Properties predicted by machine learning for materials that may not exist (not first-principles results)

SrMoO4 (001) (scheelite type) with a CuZn (110) overlayer
functional: ML-r2SCAN+rVV10
remark: this method failed a lab check
ideal work of separation: 0.50 J/m^2

Na2PdP2 (#164)
functional: ML-r²SCAN
high-frequency dielectric constant: 11.1

P63/mmc Mo2GaC(0001) on P4/nmm NdSF(001)
functional: ML-r2SCAN+rVV10 with HSE06 band edges
remark: this method failed a lab check; 4f levels left out
n-type SBH: -0.24 eV

BaNi2Sc(PO4)3(211) surface (#74), from the bulk band edges
functional: ML-r2SCAN+U
valence band maximum below the vacuum level: 7.42 eV